Estimated by a model fitted to DFT

ML-HSE06 predicts that the molybdenum-tungsten pair (Mo_Hf–W_Hf) in monoclinic hafnia (remark: shallow levels aren't counted) has an acceptor ionization energy (0/-1) of 4.5 eV. ML-estimated HSE06 predicts that Ga on Al's site next to W on Al's site in wurtzite AlN in P63mc (remark: shallow levels aren't counted) has a (-1/-2) charge transition level above the VBM of 5.42 eV. ML-predicted HSE06 predicts that the nitrogen-sulfur pair (N_O–S_O) in monoclinic zirconium dioxide (remark: shallow levels aren't counted) has a (+3/+1) charge transition level above the VBM of 1.86 eV. surrogate HSE06 predicts that the tungsten-yttrium pair (W_Zr–Y_Hf) in HZO in Pc (an ordered alloy) (remark: shallow levels aren't counted) has a (-4/-5) charge transition level above the VBM of 5.48 eV. ML-predicted HSE06 predicts that silicon substituting for aluminum paired with the vanadium interstitial in sapphire (aluminum oxide) (remark: shallow levels aren't counted) has a (+2/+1) charge transition level above the VBM of 5.51 eV. ML-predicted HSE06 predicts that Ti on Si's site next to interstitial Mn in 4H-SiC in P63mc (remark: shallow levels aren't counted) has an acceptor ionization energy (0/-1) of 2.73 eV.